Surrogate-model predictions for possibly hypothetical materials.

[ML-r2SCAN+U] InGaP6Pb4O22 (space group P21/c): mh* = 6.1 m0
[ML-DFT-r2SCAN] CsMg(CO3)F(0001) slab (space group P-62m), from the bulk band edges: E_vac − E_VBM = 5.32 eV
[ML-r2SCANh] Ni7Hg8GeSi16As32 (space group I-4): formation energy from the elements = -0.09 eV atom⁻¹
[ML-r2SCAN+rVV10 with HSE06 band edges] monolayer WS2 on Sb(01-12) (remark: this method failed a lab check): Schottky barrier Φn = 0.52 eV
[ML-DFT-r2SCAN] Pd2CuAu3In3 (space group P-62m): predicted E_gap = 0.00 eV
[ML-DFT-r2SCAN] SrMg2Fe2Pt6 (space group P-31m) (remark: without LO-TO splitting): highest optical phonon frequency at Γ = 286 1/cm
[ML-DFT-r2SCAN] NbSiAu (space group C2/m): formation energy from the elements = -0.35 eV atom⁻¹
[ML-optB86b-vdW] Fr2SeCl6 (space group Fm-3m): predicted E_gap = 2.33 eV
[ML-DFT-r2SCAN] 3C-metallic silver, dilute Ni solute: enthalpy of dissolution of the solute from its elemental form = 0.94 eV
[ML-DFT-HSE06] MgIn2SiN4 (space group I-42m): ε∞ = 5.16
[ML-r2SCAN+rVV10] BaMn2P2 (space group I4/mmm), at 300 K: isotopically pure lattice thermal conductivity = 6.3 W/(m·K)
[ML-DFT-r2SCAN] LiAuGe2Br6(10-11) slab (space group R-3): E_vac − E_VBM = 6.57 eV